Estimates, from a fitted model

For each compound: ML-estimated linear thermal expansion coefficient [10⁻⁶ K⁻¹]; ML-estimated fusion temperature [K]; ML-estimated formation enthalpy [eV/atom]
Y2SeO2 = 10 2341 -3.57
Mn0.8Zn0.2O = 11 1790 -1.96
W2B6O15 = 13 1037 -2.41
SrLi2Cd2Si2 = 18 1095 -0.30
Cd0.58Pr1.42SrO4 = 11 1946 -3.11
SrMg(GeO3)2 (R-3) = 9 1700 -2.58
MgCdCu2SnSe5 = 8 1112 -0.62
Ni3Au0.5Rh0.5 = 12 1567 -0.01
Pd3Ge (Cmcm) = 14 1389 -0.49
SbF5 (P63/mmc) = 27 350 -2.26
Na0.99Fe0.15Ni0.85O2 = 13 1332 -1.49
ZrC0.61O0.39 = 7.9 3040 -1.85
Nb0.93Mo0.07 = 7.4 2451 -0.03
OCl0.4Br0.6N = 34 262 0.01
Cd2FeH6 = 23 737 0.04
Sr9LuNbCo6O22 = 11 1738 -2.52
Ca1.89Ba0.11NiN2 = 16 1639 -0.80
GdOSi (P63/mmc) = 10 2020 -2.37
Ta5I7O30 = 17 1051 -1.43
Rh0.3Cr3.5Mn0.5Sb12 = 13 1047 -0.11
Al0.5Ga0.5S2Ag = 6.2 1283 -0.78
Pr2Si2N = 11 1839 -1.07
Yb7Te = 22 1250 -0.46
Mo0.99W0.01 = 5.1 2865 -0.03